# Predictions of a model fitted to DFT

Within ML-r²SCAN, NbRh5Zn2 [C2/m] is found to have a bulk modulus of 227 GPa.
Bi1 Ca2 O6 V1 [P4/mbm] was studied in ML-r2SCAN+U, where its bulk modulus equals 73 GPa.
Within ML-r²SCAN, Ga1 Rh2 Zn1 [Fm-3m] is found to have a bulk modulus of 208 GPa.
LiSrPd2As2 [P-3m1] was studied in ML-r²SCAN, where its bulk modulus equals 77 GPa.
Within ML-r2SCAN+rVV10, Ag6 Al5 Ga5 P6 Sb6 [I-43m] is found to have a bulk modulus of 72 GPa.
Within ML-r²SCAN, YMg2Pd4Ga [R-3m] is found to have a bulk modulus of 104 GPa.
O1 Ra3 Sn1 [Pm-3m] was studied in ML-r2SCAN+rVV10, where its bulk modulus equals 36.0 GPa.
Hf2 Pd1 Se4 [Fd-3m] was studied in ML-r2SCAN+rVV10, where its bulk modulus equals 85 GPa.